Ti1.47Ni0.53 possesses an ML-estimated C11 of 190 gigapascals.